| Crystal | Symmetry | System | Theory | Remark | Result |
|---|---|---|---|---|---|
| interface between CuAu(101) and BiOCl(001) (matlockite type) | - | - | ML-r2SCAN+rVV10 | this method failed a lab check | work of interfacial separation per unit area 0.4 J/m^2 |
| trigonal ZrSe2(0001) covered by trigonal GeO2(10-10) | - | - | ML-r2SCAN+rVV10 with HSE06 band edges | - | valence band lineup (film measured from the substrate) -3.4 eV |
| GaSiAs(010) surface | No. 44 | - | an ML model of the study of adsorption in HSE06 (starting from r2SCAN's structures) | - | E_ads(O) from HSE06 1.2 eV |
| amorphous aluminum-arsenic-tellurium-sulfur (24 at.% Al, 35 at.% As, 29 at.% Te and 12 at.% S) | - | - | ML-DFT (r2SCAN) | a learned potential made the glass | zero-frequency dielectric constant 15 |
| AlGaN (Al fraction 0.0625)/Mg0.0625Cd0.1875Zn0.75O, pseudomorphic on AlN(0001) | - | - | ML-HSE06 with spin–orbit coupling | this method failed a lab check | valence band lineup (first layer measured from the second layer) -0.2 eV |
| HfSe2 monolayer supported on Ti3C2Cl2 | - | - | ML-r2SCAN+rVV10 with HSE06 band edges | this method failed a lab check | barrier height Φ_Bn 0.2 eV |
| Ag2MgSiS4 | Pmn21 | - | ML-DFT (r2SCAN) | - | shear modulus of elasticity 17 GPa |
| InAl2As3 | Cc | Mg on In's site, in the growth that favours it most | ML-r2SCAN+rVV10 with HSE06 band edges | further charges may be stable | formation energy with the Fermi level at midgap 0.2 eV |